Estimates, from a fitted model

compound | ML-estimated bulk modulus [GPa]
MnRuSn = 110
Li0.2O0.8 (space group P63/mmc) = 25
P3Pd = 120
GdCoPO = 110
Tb2Ti3O9 = 180
Ca4Ti3PtO12 = 170
HfCrSb = 120
LiNiMoClO4 = 48